Surrogate-model predictions for materials that may not exist (not first-principles results):

With ML-r2SCAN+rVV10 with HSE06 band edges, we obtain for the CuScO2(11-20)/Cu2ZnSnS4(001) heterojunction a conduction band discontinuity ΔEc (positive if higher in CuScO2) of 1.67 eV. Calculations on RuInGa2 in Pmn21, no. 31 with ML-HSE yield an estimated SOC-corrected band gap of 0.51 eV. With ML-r2SCAN+rVV10, we obtain for the rhombohedral GeTe(11-20)/BeSe(110) interface an interfacial dipole energy of -0.21 eV. Calculations on Na24La7VSb16O48 in P-3m1, no. 164 with ML-r²SCAN yield a saturation magnetisation μ_0M_s of 0.022 T.